Estimated by a model fitted to DFT

We ran ML-estimated r2SCAN+rVV10 on a CuPN2(100)/MgF2(100) stack and found that its work of separation W_sep is 0.68 J m-2.

When a Ti2O(0001)/CaMg2As2(0001) stack is calculated with ML-estimated r2SCAN+rVV10 (remark: this method failed a lab check: work of separation), the work of separation W_sep is 1.68 J m-2.